- melt-quenched amorphous ZrO2–Y2O3–HfO2 (60.1 mol% ZrO2, 15.6 mol% Y2O3, 24.3 mol% HfO2): ML-r2SCAN (remark: a learned potential made the glass) ε(0) 21.9
- melt-quenched amorphous Bi28Ge19Te53 (at.%): ML-r²SCAN+rVV10 (remark: a learned potential made the glass) formation energy per atom -0.04 eV/atom